Estimates from a network trained on simulations for materials that may not exist (not first-principles results):

[ML-r2SCAN+rVV10] triclinic P20H28KN10O8 [P-1]: universal anisotropy index = 1.79
[ML-DFT-r2SCAN] trigonal AlCr2BiAu14 [P-3m1]: universal anisotropy index = 0.94
[ML-DFT-r2SCAN] triclinic Ba2Al3O6F [P-1]: universal anisotropy index = 0.44
[ML-DFT-r2SCAN] ScNb2C3 [Immm]: universal anisotropy index = 0.034
[ML-DFT-r2SCAN] tetragonal Ti2Ni9Ga [P4/mmm]: universal anisotropy index = 0.74
[ML-r2SCAN+U] Sr3Ti2O7 [C2/m]: universal anisotropy index = 0.177
[ML-DFT-r2SCAN] orthorhombic Lu6Sb6RuO21 [Pmn21]: universal anisotropy index = 0.267
[ML-DFT-r2SCAN] Ac3S4 [C2/m]: universal anisotropy index = 0.96
[ML-r2SCAN+rVV10] N4H8F2O6Pb2S2 [C2/c]: universal anisotropy index = 1.16
[ML-DFT-r2SCAN] MnCu4Ni2Pt2 [P-6m2]: universal anisotropy index = 0.49
[ML-DFT-r2SCAN] MnGe2PtS4 [P-1]: universal anisotropy index = 1.54
[ML-DFT-r2SCAN] orthorhombic MgRh2In2 [Pmmn]: universal anisotropy index = 0.37
[ML-DFT-r2SCAN] hexagonal ordered Ba0.5Ca0.5Mg2In [P-6m2]: universal anisotropy index = 0.51
[ML-r2SCAN+rVV10] orthorhombic CsLiHfS3 [Cmcm]: universal anisotropy index = 1.31
[ML-DFT-r2SCAN] orthorhombic BaLaAgSi3 [Fmmm]: universal anisotropy index = 0.192
[ML-r2SCAN+rVV10] trigonal Mg3In2S6 [P-3m1]: universal anisotropy index = 1.54